{"compound": "intermetallic Hf12Ta12Cu2Au", "space_group": "P1, #1", "method": "ML-r2SCAN meta-GGA", "ε2^inter(1.5 eV)": 29.0}
{"compound": "N2O6Sr", "space_group": "I-42d, #122", "method": "ML-r²SCAN shifted to the HSE06 gap", "direct contribution to the absorption coefficient at 589 nm [per μm]": 0.0}
{"compound": "Sr2Pt4In3", "space_group": "Cmce", "method": "ML-r2SCAN meta-GGA", "lowest free-carrier plasma energy [eV]": 3.23}
{"compound": "plutonium thallium molybdenum oxide (Pu3Tl2MoO12)", "space_group": "Pbcm, #57", "method": "ML-r²SCAN shifted to the HSE06 gap", "estimated offset of the absorption onset above the band gap [eV]": 0.154}
{"compound": "YMnAu", "space_group": "Imma", "method": "ML-r2SCAN meta-GGA", "reflectance at a wavelength of 450 nm [%]": 46.4}
{"compound": "aluminum vanadium oxide (AlVO4)", "space_group": "P2_1/c, #14", "method": "ML-HSE06 hybrid DFT", "estimated minimum direct energy gap [eV]": 4.02}
{"compound": "europium magnesium arsenide (EuMg2As2)", "space_group": "P-3m1, #164", "method": "ML-r2SCAN meta-GGA", "bulk-to-shear modulus ratio": 1.30}
{"compound": "ZnCO3", "space_group": "R-3", "method": "ML-r2SCAN meta-GGA", "hole effective mass along the c axis [m_e]": 4.6}